Estimated by a model fitted to DFT

When a P substitutional on Hf neighboring F in an interstitial position (P_Hf–F_i) in monoclinic hafnium(IV) oxide (space group No. 14) is calculated with surrogate hybrid DFT (HSE06) (remark: shallow levels aren't counted), the transition level above valence band (0/-2) is 4.3 eV.